Estimated by a model fitted to DFT

Task: estimate the ML-predicted HSE06 result for the Se_O-K_i pair in monoclinic HfO2 (remark: shallow levels aren't counted).
Answer: +3/+1 transition level relative to the CBM (downward) 4.02 eV

Task: estimate the ML-estimated HSE06 result for the Ag_Si-O_C complex in 4H-SiC.
Answer: binding energy evaluated at mid-gap 3.6 eV

Q: What does ML-HSE06 give for a single H interstitial with one Hf atom in place of a host Ga atom as its nearest neighbour in wurtzite GaN?
A: The binding energy with the Fermi level at mid-gap is -0.27 eV.

Task: estimate the estimated HSE06 result for a nearest-neighbor pair of an extra, interstitial Cu atom and Mn at an Al site in θ-Al2O3 in C2/m.
Answer: complex binding energy, Mn_Al(+1) + Cu_i(+2) → Mn_Al–Cu_i(+3) -0.66 eV

Q: What does estimated HSE06 give for Ta occupying one Ga site immediately neighbouring one Ti atom in place of a host Ga atom in β-Ga2O3 (remark: shallow levels aren't counted)?
A: The +3/+2 ionization level above the VBM is 2.82 eV.

Q: What does estimated HSE06 give for a complex of C on the Zr site and N in place of one O atom in monoclinic ZrO2?
A: The binding energy (positive if they attract) (Fermi level at the host's own trapped hole's level) is 2.45 eV.

Q: What does ML-estimated HSE06 give for the nearest-neighbour configuration of one C atom in an interstitial position and a single Cu interstitial in zinc-blende GaAs (remark: shallow levels aren't counted)?
A: The (0/-1) level measured from the valence band maximum is 1.3 eV.

Q: What does estimated HSE06 give for Ni at an interstitial site as a nearest neighbour of a vacant Si site in diamond cubic Si in Fd-3m (remark: shallow levels aren't counted)?
A: The thermodynamic +1/0 level above the valence band is 0.11 eV.

Task: estimate the ML-estimated HSE06 result for the Zn_Al-Fe_i pair in w-AlN.
Answer: binding energy (positive if they attract) (between neutral defects) 3.5 eV

Q: What does ML-r2SCAN give for Mn on interstitial sites in charge state +2 in Ge (diamond-cubic)?
A: The diffusion barrier is 0.58 eV.